{"formula": "Gd2Hf2O5S2", "sg": "No. 2", "xc": "ML-r2SCAN meta-GGA", "remark": "without LO-TO splitting", "highest zone-center phonon [cm⁻¹]": 779}